Rough figures, taken from calculations and perturbed at random.

If you need the binding energy for F_i^{0} + F_i^{0} ⇌ (F_i–F_i)^{0} (isolated defects minus complex) for the fluorine self-interstitial paired with the fluorine self-interstitial (F_i–F_i) in CaF2 (#225), approximate r²SCAN gives 0.25 eV.
Modelling Se in place of Ge or Si at the interface of Ge on Si(110) (1.59×10¹⁴ per cm²) with approximate HSE06, one finds that the dopant segregation energy (interface minus Ge bulk) is about 0.0 eV.
Checked the approximate HSE06 (-1/-2) level relative to the valence band maximum for a substitutional boron atom paired with a single vacancy (B_Ge–V_Ge) in diamond-cubic Ge and got about 0.72 eV.
Using approximate HSE06, we find that the valence-band offset (Si minus Si0.75Ge0.25) for the interface of Si on Si0.75Ge0.25(001) (remark: the alloy is an ordered stand-in) is -0.1 eV.
Approximate r²SCAN puts the highest saddle-point energy for solute jumps for V_Ir-mediated Cr_Ir diffusion in fcc Ir at 1.33 eV.
The entry for a WSSe/MoSe2 heterobilayer records the approximate r2SCAN+rVV10 with HSE06 band edges conduction-band offset (WSSe minus MoSe2) as about 0.38 eV.
The entry for cadmium sitting on aluminum or gallium sites where the Al0.25Ga0.75As layer meets the underlying GaAs(001) (1.56×10¹⁴ per cm²) records the approximate r²SCAN interfacial segregation energy relative to bulk Al0.25Ga0.75As as about 0.07 eV.
For the metastable (-1/-2) level relative to the valence band maximum of substitutional calcium on the hafnium site (Ca_Hf) in baddeleyite-type HfO2, approximate PBE0 yields about 1.6 eV.
According to approximate HSE06, the (-1/-2) level relative to the valence band maximum for a sulfur monovacancy (V_S) in cubic ZnS equals 2.77 eV.
For a system consisting of substitutional scandium on the titanium site paired with substitutional scandium on the titanium site (Sc_Ti–Sc_Ti) in tetragonal TiSrO3 (remark: sensitive to the host's soft mode; the perfect host can distort, which the reference lacks), the approximate HSE06 (0/-2) level's depth below the conduction band minimum is about 2.93 eV.
Checked the approximate HSE06 site energy w.r.t. the main interface site (substituting for N, 4th GaN atomic layer) for P in place of N at the interface of AlN on GaN(0001) (2.85×10¹⁴ per cm²) and got about 0.0 eV.
At the approximate r²SCAN level, the vacancy formation energy (VFE) for Sn migration by the vacancy mechanism in Pt (Fm-3m, fcc, on Pt's site, paired with a vacancy of Pt) is about 1.22 eV.
